{"compound": "Ba2Ta6O15(TeO3)2", "space_group": "C2/m, monoclinic", "system": "(001) surface", "method": "ML-r2SCAN", "E_surf [J m-2]": 0.80}